HfSi5N8 (space group No. 12); ML-r²SCAN; estimated band gap: 2.49 eV
Ag5RhPt4 intermetallic (space group No. 123); ML-r²SCAN; estimated band gap: 0.00 eV